Task: estimate the ML-r²SCAN+rVV10 with HSE06 band edges result for the Ti5Si3 (10-10) [P6_3/mcm]/Ca2SnO4 (010) [Pnma] interface (remark: this method failed a lab check).
Answer: ΦBn 0.12 eV

Task: estimate the ML-r²SCAN+rVV10 with HSE06 band edges result for Fd-3m PrPt2(110) on Pmn21 Cu2HgSiS4(010) (remark: this method failed a lab check; 4f levels left out).
Answer: ΦBn 0.61 eV